Estimates, from a fitted model

Each compound, then its ML-estimated melting temperature [K]
InTe9As7, 710
K2GeP2S6, 772
In2V5, 1546
K3PrI6, 848
BaBe2Ga4, 1129
RbCu, 567
KCaCl3, 968
BiRhO3, 1418
LiCd, 794
ZnAg2Se4Pb, 1028
EuS2, 1607
Rb2MnAs2F10, 618
Ni3Sb2Se2, 1084
Al4Se5, 1217
K3TbH6, 963
La7Pt3, 1340